| crystal | symmetry | functional | largest spin moment within a sphere [μB] |
|---|---|---|---|
| AuCr₂Pd₉ | P4/mmm, #123 | ML-r²SCAN | 3.38 |